Rough figures, taken from calculations and perturbed at random

At the approximate HSE level, a defect pair of an O vacancy and Sr incorporated on the Hf sublattice in monoclinic hafnium oxide (P21/c) (remark: at or just beyond a band edge in HSE06) shows a (−2/−3) charge transition level above the VBM of 5.91 eV.